These calculated values have been blurred a little, so none is exact.

In approximate PBE0, the E(−2/0) - E_VBM associated with the (La_Hf + N_O) complex in hafnium oxide (Pca2₁) is about 2.5 eV.
The approximate HSE06 hybrid DFT data give the E(+1/+2) - E_VBM for Zn on Y's site in cubic Y2O3 (Ia-3) (remark: the host may rearrange around Zn_Y(+1); the host may rearrange around Zn_Y(+2)) as about 0.50 eV.
Approximate PBE0 puts the E(−2/0) - E_VBM for the (Al_Si + P_Si) complex in hafnon (hafnium silicate) (remark: Al_Si–P_Si(-2) has rearranged away from the named sites) at about 5.81 eV.
The predicted E(−2/0) - E_VBM for the (Si_Sc + Si_Sc) complex in cubic scandium oxide, using approximate HSE06 hybrid DFT, is about 5.35 eV.
The approximate PBE0 data give the E(−2/0) - E_VBM for the (Al_Si + Hᵢ) complex in zircon-type hafnium silicate as 5.24 eV.
For a system consisting of the (C_O + Mg_Si) complex in low quartz (silica) (remark: C_O–Mg_Si(+1) may not be converged), the approximate r2SCAN meta-GGA E(0/+1) - E_VBM is 3.2 eV.
With approximate PBE0, the E(0/+1) - E_VBM for Al on Hf's site next to Ta on Hf's site in monoclinic HfO2 (P21/c) is 1.19 eV.
Note that the approximate HSE06 hybrid DFT E(+1/+2) - E_VBM for C on Si's site next to O on C's site in 3C-SiC (F-43m) is 1.04 eV.
For the (Ta_Zr + V_O) complex in m-zirconia, we find the approximate PBE0 E(−3/−1) - E_VBM to be about 5.4 eV.
Estimated E(−2/−1) - E_VBM for Sc on Hf's site next to a vacancy of O in monoclinic HfO2 (P21/c) (approximate HSE06 hybrid DFT): 5.64 eV.
For the (C_O + N_O) complex in ordered Hf₀.₅Zr₀.₅O₂ (Pc, ordered arrangement of the alloy atoms) (remark: C_O–N_O(+5) may not be converged; a level of C_O–N_O may be missing), the E(+3/+5) - E_VBM expected from approximate PBE0 is 3.0 eV.
Entry for the (B_Si + Cᵢ) complex in 4H-silicon carbide (P6₃mc): approximate r2SCAN meta-GGA E(0/+1) - E_VBM = 0.60 eV.
Here the E(0/+1) - E_VBM for the V_N defect in sinoite (disilicon dinitride oxide) (remark: v_N(0) can rearrange into a lower defect; v_N can rearrange into a lower defect) is given by approximate r2SCAN meta-GGA as about 2.3 eV.
As for the (Nb_Zr + Sr_Zr) complex in monoclinic zirconia (P2₁/c) (remark: the host may rearrange around Nb_Zr–Sr_Zr(+2); a lower state of Nb_Zr–Sr_Zr(+2) may be missing; the host may rearrange around Nb_Zr–Sr_Zr(+1)), the E(+1/+2) - E_VBM with approximate HSE06 hybrid DFT comes out at about 0.87 eV.
For reference, the approximate HSE06 hybrid DFT E(+2/+4) - E_VBM for the (F_C + P_C) complex in 4H-silicon carbide (P6₃mc) (remark: F_C–P_C(+4) may not be converged) is 0.3 eV.
For the (F_O + V_Zn) complex in zinc oxide, the approximate PBE0 E(0/+1) - E_VBM is 0.8 eV.
Approximate PBE0 E(−1/0) - E_VBM for La on Hf's site next to Mg on Hf's site in monoclinic HfO2 (P21/c) (remark: the host may rearrange around La_Hf–Mg_Hf(0); the host may rearrange around La_Hf–Mg_Hf(-1)): 1.7 eV.
